Estimates for ideal, clean interfaces

cubic Co<sub>2</sub>MnGa (100) deposited on orthorhombic CoB (210); ML-r2SCAN+rVV10; ideal work of separation (W<sub>sep</sub>) 4.91 J/m2
Cmcm ScSi(010) on I41/amd Sn(110); ML-r2SCAN+rVV10; ideal work of separation (W<sub>sep</sub>) 1.65 J/m2
Fd-3m ZnCr2O4(100) on P4mm BaTiO3(100); ML-r2SCAN+rVV10; ideal work of separation (W<sub>sep</sub>) 2.05 J/m2
L12 HfIr<sub>3</sub> (110) deposited on rhombohedral LaAlO<sub>3</sub> (11-20); ML-r2SCAN+rVV10 (remark: this method failed a lab check: work of separation); ideal work of separation (W<sub>sep</sub>) 2.31 J/m2
bcc Mo (111) deposited on orthorhombic InS (010); ML-r2SCAN+rVV10 (remark: this method failed a lab check: work of separation); ideal work of separation (W<sub>sep</sub>) 2.96 J/m2
Ta (110) coating on Ta-terminated Ta<sub>2</sub>B (001) (CuAl2 structure); ML-r2SCAN+rVV10 (remark: this method has passed no lab check, and failed one on pairs that react); separation work 4.96 J/m2
hexagonal TaSi<sub>2</sub> (0001) deposited on body-centered tetragonal In (110); ML-r2SCAN+rVV10; ideal work of separation (W<sub>sep</sub>) 1.8 J/m2
Pm-3m RbGeI3(100) on Pnma CuSbS2(001); ML-r2SCAN+rVV10; ideal work of separation (W<sub>sep</sub>) 0.32 J/m2
fcc Pb (100) deposited on fcc Au (111); ML-r2SCAN+rVV10; ideal work of separation (W<sub>sep</sub>) 1.61 J/m2
La (001) coating on La-terminated La<sub>2</sub>SiO<sub>5</sub> (010) (X1 oxyorthosilicate structure); ML-r2SCAN+rVV10 (remark: this method failed a lab check: a work of adhesion's change between two substrates); separation work 1.31 J/m2
B2 ErMg (110) deposited on α-Pt<sub>2</sub>Si (100); ML-r2SCAN+rVV10; ideal work of separation (W<sub>sep</sub>) 3.63 J/m2
tetragonal Ga<sub>2</sub>AsP (001) [zincblende (100)] deposited on cubic ZnS (110); ML-r2SCAN+rVV10; ideal work of separation (W<sub>sep</sub>) 0.65 J/m2
cubic ScAl<sub>3</sub> (111) deposited on rhombohedral Sb<sub>2</sub>Te<sub>3</sub> (0001); ML-r2SCAN+rVV10 (remark: this method failed a lab check: work of separation); ideal work of separation (W<sub>sep</sub>) 0.78 J/m2
rock-salt NaI (100) deposited on cubic KZnF<sub>3</sub> (100); ML-r2SCAN+rVV10; ideal work of separation (W<sub>sep</sub>) 0.44 J/m2
tetragonal Ti<sub>5</sub>Si<sub>4</sub> (101) deposited on orthorhombic Cs<sub>2</sub>P<sub>3</sub> (001); ML-r2SCAN+rVV10 (remark: this method failed a lab check: work of separation); ideal work of separation (W<sub>sep</sub>) 0.45 J/m2
orthorhombic Pd<sub>7</sub>Se<sub>4</sub> (010) deposited on rock-salt KI (100); ML-r2SCAN+rVV10 (remark: this method failed a lab check: work of separation); ideal work of separation (W<sub>sep</sub>) 0.56 J/m2
cubic Mg<sub>2</sub>Ge (110) deposited on zinc-blende AlSb (100); ML-r2SCAN+rVV10; ideal work of separation (W<sub>sep</sub>) 1.17 J/m2
B2 TiRe (100) deposited on fcc Pb (110); ML-r2SCAN+rVV10; ideal work of separation (W<sub>sep</sub>) 2.67 J/m2
orthorhombic PtSi (011) deposited on cubic HoTe (100); ML-r2SCAN+rVV10; ideal work of separation (W<sub>sep</sub>) 1.65 J/m2
ScSb(100) (Fm-3m)/BaNiO3(11-20) (P63/mmc); ML-r2SCAN+rVV10 (remark: this method failed a lab check: work of separation); ideal work of separation (W<sub>sep</sub>) 1.71 J/m2
La(001) on Ni2Si(101) (Co2Si structure); ML-r2SCAN+rVV10 (remark: this method has passed no lab check, and failed one on pairs that react); separation work 3.18 J/m2
orthorhombic Ni<sub>3</sub>B (011) deposited on tetragonal Hf<sub>5</sub>Te<sub>4</sub> (110); ML-r2SCAN+rVV10; ideal work of separation (W<sub>sep</sub>) 2.47 J/m2
hexagonal YCu<sub>5</sub> (0001) deposited on fcc Al (111); ML-r2SCAN+rVV10; ideal work of separation (W<sub>sep</sub>) 3.47 J/m2
Ce (001) coating on Ni<sub>2</sub>Si (101) (Co2Si structure); ML-r2SCAN+rVV10 (remark: this method has passed no lab check, and failed one on pairs that react); separation work 3.54 J/m2